| formula | space group | system | functional | ionization potential [eV] |
|---|---|---|---|---|
| BeAl₈CdP₄Se₂N₄ | No. 31 | (100) facet | ML-r2SCAN+rVV10 | 5.53 |
| ScVO₄ | No. 14 | (011) facet | ML-r2SCAN+U+rVV10 | 8.20 |